Estimated by a model fitted to DFT

{"formula": "monoclinic HfO2", "case": "single Cu interstitial with a single Te atom replacing O as its nearest neighbour", "xc": "ML-estimated HSE06", "stabilization energy of the pair in Te_O(+6) + Cu_i(+2) → Te_O–Cu_i(+8) [eV]": -2.08}
{"formula": "3C-SiC", "sg": "F-43m", "case": "interstitial K atom and interstitial Cl side by side", "xc": "ML-HSE06", "binding energy of the complex formed via Cl_i(-1) + K_i(+1) → Cl_i–K_i(0) [eV]": 0.9}